Estimates for ideal, clean interfaces

Au(111)/tetragonal zirconia-structured HfO2(101); surrogate r2SCAN+rVV10 (remark: this method failed a lab check: a work of adhesion's change between two substrates); reversible work per unit area to separate the interface into two free surfaces 0.71 J/m^2
body-centered cubic W(111) deposited on Ag3AsS4(010); surrogate r2SCAN+rVV10 (remark: this method failed a lab check: work of separation); work per unit area to separate the interface into two free surfaces 3.12 J/m^2
Cd(0001)/Zr-terminated SrZrO3(101); surrogate r2SCAN+rVV10 (remark: this method failed a lab check: a work of adhesion's change between two substrates); reversible work per unit area to separate the interface into two free surfaces 0.64 J/m^2
P42/mnm RuO2(110) on P-6m2 ZrTe(10-10); surrogate r2SCAN+rVV10; work per unit area to separate the interface into two free surfaces 1.15 J/m^2
AlGaAs2(112) [zincblende (110)] deposited on SnO2(100); surrogate r2SCAN+rVV10; work per unit area to separate the interface into two free surfaces 1.01 J/m^2
Im-3m Mo(110) on Pbcn V2C(111); surrogate r2SCAN+rVV10; work per unit area to separate the interface into two free surfaces 4.72 J/m^2
SrPd5(10-10) deposited on LiTa3O8(010); surrogate r2SCAN+rVV10 (remark: this method failed a lab check: work of separation); work per unit area to separate the interface into two free surfaces 1.58 J/m^2
GeS(001) deposited on SrIn2P2(0001); surrogate r2SCAN+rVV10; work per unit area to separate the interface into two free surfaces 0.89 J/m^2
YGe3(010) deposited on NbIr3(111); surrogate r2SCAN+rVV10; work per unit area to separate the interface into two free surfaces 3.99 J/m^2
Fe(110)/NiGe(111); surrogate r2SCAN+rVV10 (remark: this method has passed no lab check, and failed one on pairs that react); reversible work per unit area to separate the interface into two free surfaces 3.42 J/m^2
Cr3Si(110) deposited on HfMo2(110); surrogate r2SCAN+rVV10; work per unit area to separate the interface into two free surfaces 5.51 J/m^2
TiTe2(0001) deposited on Zr2Se(010); surrogate r2SCAN+rVV10; work per unit area to separate the interface into two free surfaces 1.5 J/m^2
Ba3P4(100) deposited on Ba3In2O6(001); surrogate r2SCAN+rVV10; work per unit area to separate the interface into two free surfaces 0.68 J/m^2
Sb2Se3(100) deposited on SrCN2(01-12); surrogate r2SCAN+rVV10; work per unit area to separate the interface into two free surfaces 0.32 J/m^2
Nb5Ge3(110) deposited on FeNi3(110); surrogate r2SCAN+rVV10; work per unit area to separate the interface into two free surfaces 4.83 J/m^2
P-3m1 Ta2C(0001) on R-3m Sr3V2O8(0001); surrogate r2SCAN+rVV10 (remark: this method failed a lab check: work of separation); work per unit area to separate the interface into two free surfaces 0.91 J/m^2
HfMo2(100) deposited on CdCN2(01-12); surrogate r2SCAN+rVV10 (remark: this method failed a lab check: work of separation); work per unit area to separate the interface into two free surfaces 2.37 J/m^2
Fm-3m Cu(110) on I41/amd Mo2N(101); surrogate r2SCAN+rVV10; work per unit area to separate the interface into two free surfaces 4.12 J/m^2
F-43m CuI(111)A on F-43m AlSb(111)A; surrogate r2SCAN+rVV10; work per unit area to separate the interface into two free surfaces 0.68 J/m^2
TaSi2(10-10) deposited on AgInTe2(110); surrogate r2SCAN+rVV10 (remark: this method failed a lab check: work of separation); work per unit area to separate the interface into two free surfaces 1.66 J/m^2
TiIr3(110) deposited on Sc2C(01-11); surrogate r2SCAN+rVV10; work per unit area to separate the interface into two free surfaces 4.07 J/m^2
LaSb(100) deposited on BaB2Se6(001); surrogate r2SCAN+rVV10 (remark: this method failed a lab check: work of separation); work per unit area to separate the interface into two free surfaces 0.48 J/m^2
MoN(10-10) deposited on CuS2(100); surrogate r2SCAN+rVV10; work per unit area to separate the interface into two free surfaces 1.42 J/m^2
Li(110) deposited on SrHfO3(001); surrogate r2SCAN+rVV10 (remark: this method failed a lab check: work of separation); work per unit area to separate the interface into two free surfaces 1.13 J/m^2